Neural-network predictions for real and hypothetical materials (not calculations):

Calculations on the lanthanum scandate/barium stannate heterojunction, (001) orientation, at the in-plane lattice constant of BaZr₀.₅Sn₀.₅O₃ with an ML model of a dielectric-dependent hybrid + spin-orbit coupling (remark: this method failed a lab check) yield a hole barrier from LaScO₃ into BaSnO₃ of 0.46 eV.
Calculations on LaPd₆Al₁₂ (R3̄m) with ML-DFT-r2SCAN yield a predicted Eg of 0.00 eV.
Calculations on arsenic in cobalt at 700 K with ML-DFT-r2SCAN yield a GB segregation free energy of -0.57 eV.
Calculations on Fe on Zn's site in Zn2TeSe (P3m1) with ML-DFT-HSE06 (remark: further charges may be stable) yield a (0/+) thermodynamic transition level above the valence band edge of 0.04 eV.
With an ML model of a dielectric-dependent hybrid + spin-orbit coupling, we obtain for La0.5Bi0.5Al0.75Sc0.25O3/NaTa0.75Nb0.25O3 on SrTiO3(001) (remark: this method failed a lab check) a hole barrier from La₀.₅Bi₀.₅Al₀.₇₅Sc₀.₂₅O₃ into NaTa₀.₇₅Nb₀.₂₅O₃ of 0.49 eV.
With ML-DFT-r2SCAN, we obtain for neutral V_Ag in Pd₅Cu₂Ag₅ (C2/m) (Ag-rich limit) a formation enthalpy of 1.09 eV.
Calculations on Mg₂HgSe₂ (P3c1) with ML-r2SCAN and r2SCAN+rVV10 yield an ion-clamped dielectric constant of 6.00.
Calculations on Ba₃Cr₂Se₆ (R3̄c) with ML-DFT-r2SCAN yield a shear modulus G of 25.7 GPa.
Calculations on a (001) slab of Ti₁₂Nb₃As (Immm) with ML-DFT-r2SCAN yield a surface energy γ of 1.91 J m⁻².
With ML-DFT-r2SCAN, we obtain for Nb₄₈Si₂₀Ni₃P₂ (P1) a free-carrier plasma frequency of 1.82 eV.
With ML-DFT-r2SCAN, we obtain for Sn3Nb5O15 (Cm) a room-temperature resistivity of 115 μΩ-cm.
Calculations on bilayer NbOBr2 with ML-r2SCAN+rVV10 (remark: this method failed a lab check) yield a work of adhesion of 0.226 J m⁻².